Sr2AmZrO6 (space group P4/mmm), Sr and Am on each other's sites, charge: 0 by ML-r2SCAN -> energy to exchange two nearby atoms 2.06 eV
CrSnTe2 (space group R3m, rhombohedral), single Cr ↔ Sn site swap, charge: 0 by ML-r²SCAN+rVV10 -> energy to exchange two nearby atoms 1.64 eV
HfMnSi2 (space group Pbam, orthorhombic), single Mn ↔ Si site swap, charge: 0 by ML-r2SCAN -> energy to exchange two nearby atoms 2.13 eV
NiTi3S6 (space group R-3, rhombohedral), single Ni ↔ Ti site swap, charge: 0 by ML-r2SCAN -> energy to exchange two nearby atoms 0.99 eV